{"compound": "P21/c Mg3P2O8(011) on I4/mmm SnF4(001)", "method": "ML-r2SCAN+rVV10 with HSE06 band edges", "conduction offset (film less substrate) [eV]": 4.6}
{"compound": "ZrCo2CIn", "space_group": "Cmcm, #63", "method": "ML-r²SCAN", "Young's modulus [GPa]": 184}
{"compound": "ScMgPt", "space_group": "I4mm, #107", "method": "ML-r²SCAN", "resistivity times mean free path along worst axis [×10⁻¹⁶ Ω m²]": 21}
{"compound": "Ni5Zn2Sn", "space_group": "I4/mmm, #139", "method": "ML-r²SCAN", "reflectance (450 nm) [%]": 43}